Estimated by a model fitted to DFT

NiAl(110) on NbC(110) (rock salt structure) was studied in ML-estimated r2SCAN+rVV10 (remark: this method has passed no lab check, and failed one on pairs that react), where its W_sep equals 3.3 J m⁻².